Properties predicted by machine learning for possibly hypothetical materials

| formula | symmetry | functional | spin polarization at the Fermi level [%] |
|---|---|---|---|
| tetragonal Co4 Rh1 | I4/m | ML-r²SCAN | -67 |